At the ML-r²SCAN+rVV10 level, the W(110)–TiSi2(001) (C49 structure) interface (remark: this method failed a lab check) shows a work of separation of 4.65 J m-2. According to an ML model of a dielectric-dependent hybrid + spin-orbit coupling, SrZrO3/LaAl0.5Lu0.5O3 on SrTiO3(001) (remark: this method failed a lab check) has a band offset VBM(first layer) − VBM(second layer) of -0.68 eV. At the ML-DFT-r2SCAN level, a (001)-oriented surface of Au2CaSe4Sn (C222_1) shows a surface energy per unit area of 0.21 J m-2. According to ML-r²SCAN+rVV10, O6Sc2SnTi (Ibca) has an electron effective mass m* of 2.67 m_e.